Crystal	Space group	Case	Theory	Result
hexagonal CdS(10-10) on a cubic Li$_{2}$S(111) substrate	-	-	ML-r²SCAN+rVV10	shortest interatomic distance across the interface 2.38 Å
Se16H12FIO3S	P-1	-	ML-r²SCAN+rVV10	predicted energy gap including spin-orbit interaction 1.58 eV
orthorhombic Nb$_{2}$IrPt$_{3}$	Pmmm	neutral Ir vacancy defect	ML-DFT-r2SCAN	change in net spin moment caused by a single vacancy -0.003 Bohr magnetons
Y3Zn4In4	Immm	-	ML-DFT-r2SCAN	dip position in the reflection spectrum 534 nm
TaF5	Cmcm	-	ML-r²SCAN+rVV10	density ρ 5.28 g/cm^3
orthorhombic Tl$_{2}$(S$_{2}$)F$_{6}$	Fmmm	-	ML-r²SCAN+rVV10 shifted to the HSE06 gap	direct-transition absorption onset at α = 10 × 10⁴ cm⁻¹ 4.98 eV
LaSiO3F	P-62c	-	ML-r²SCAN shifted to the HSE06 gap	long-wavelength Δn 0.0132
monoclinic Rb$_{3}$LaCr$_{2}$S$_{6}$	C2/m	-	ML-r²SCAN+rVV10	magnetization 0.181 T
orthorhombic Ca$_{3}$RhGa$_{2}$	Cmmm	-	ML-DFT-r2SCAN	negative ratio of transverse to axial strain 0.291
orthorhombic Zr$_{3}$Mn	Cmmm	-	ML-DFT-r2SCAN	formation energy with SOC 0.02 eV/atom
monoclinic Ba$_{5}$MgS$_{6}$	C2/m	at 300 K	ML-r²SCAN+rVV10	frequency at 50% cumulative lattice thermal conductivity 31.1 1/cm
cubic HfGeAu$_{2}$	Fm-3m	-	ML-DFT-r2SCAN	dip reflectance 52.9 %